A fitted model's guesses for materials that may not exist:

Compound; Space group; System; Functional; Remark; Result
amorphous Te86Hf14 oxide; -; -; ML-r²SCAN; a learned potential made the glass; zero-frequency dielectric constant 20.6
Zn3AlO4F; I4/mcm; (312) surface, from the bulk band edges; ML-r²SCAN; -; IP 6.74 eV
BL In2Te5 (SG #15); -; -; ML-r2SCAN+rVV10; this method failed a lab check; work of adhesion (W_ad) 0.283 J m⁻²
Te; R-3; N on Te's site; ML-DD-RSH-CAM; further charges may be stable; (0/−) defect level above the top of the valence band 0.00 eV